Calculated results with some random noise added

monoclinic ordered Hf₀.₅Zr₀.₅O₂ (No. 7), Al–Al complex (Al_Hf–Al_Hf), chemically ordered alloy / approximate HSE06 / association energy (Fermi energy at the conduction band edge, isolated defects minus complex): 0.24 eV
corundum (aluminium oxide), C–Zr complex (C_Al–Zr_Al) / approximate HSE06 (remark: C_Al–Zr_Al(0) has rearranged away from the named sites) / association energy (neutral defects, isolated defects minus complex): 3.08 eV
HfO2 (Pca21), vacancy of O next to interstitial H / approximate HSE06 / (3−/−) defect level above the top of the valence band: 5.77 eV
hexagonal cobalt metal (Co) (No. 194), migration of the Pt_Co–V_Co pair, hcp / approximate r2SCAN / 3D migration barrier: 1.07 eV
4H-carborundum (No. 186), Be–Be complex (Be_Si–Be_Si) / approximate HSE06 (remark: Be_Si–Be_Si(0) may not be converged; Be_Si–Be_Si can rearrange into a lower defect) / association energy (neutral defects, isolated defects minus complex): 0.55 eV
HfSiO4 (I41/amd), La on Hf's site / approximate HSE06 / (0/+) defect level above the top of the valence band: 0.06 eV
trigonal silicon(IV) oxide (SiO₂) (No. 154), diffusion of interstitial H, α-quartz, singly negative / approximate r2SCAN / migration energy along [0 0 1]: 0.52 eV
cubic magnesium monoxide (MgO) (No. 225), Na–vacancy complex (Na_Mg–V_Mg) / approximate HSE06 / (3−/2−) defect level above the top of the valence band: 1.45 eV
monoclinic zirconium oxide (No. 14), Nb–F complex (Nb_Zr–Fᵢ) / approximate HSE06 (remark: Nb_Zr–F_i can rearrange into a lower defect; F_i can rearrange into a lower defect) / association energy ((Nb_Zr-Fᵢ)⁻ formed from Nb_Zr⁰ + Fᵢ⁻, isolated defects minus complex): 0.42 eV
monoclinic indium gallium zinc oxide (InGaZnO₄) (No. 10), Sn–vacancy complex (Sn_In–V_Ga), chemically ordered alloy / approximate HSE06 (remark: the host may rearrange around v_Ga(0); v_Ga can rearrange into a lower defect) / association energy (neutral defects, isolated defects minus complex): 1.55 eV
diamond cubic Si (Fd-3m), Bi on Si's site next to interstitial Si / approximate HSE06 / (+/3+) defect level above the top of the valence band: 0.22 eV
wurtzite gallium mononitride (No. 186), Mn–Li complex (Mn_Ga–Liᵢ) / approximate HSE06 / (+/2+) defect level above the top of the valence band: 0.36 eV
wurtzite zinc monoxide (No. 186), Cl–F complex (Cl_O–F_O) / approximate HSE06 / association energy (neutral defects, isolated defects minus complex): 0 eV
zinc-blende gallium monoarsenide (No. 216), In–Te complex (In_Ga–Te_As) / approximate HSE06 / association energy (Fermi energy at mid-gap, isolated defects minus complex): -0.37 eV
hexagonal aluminium nitride (AlN) (No. 186), migration of the Ge_Al–V_Al pair, wurtzite, doubly negative / approximate r2SCAN / migration barrier in the (0 0 1) plane: 2.65 eV